In15PaW7TcO48 (space group P1) / ML-r²SCAN / B$_0$ 170 GPa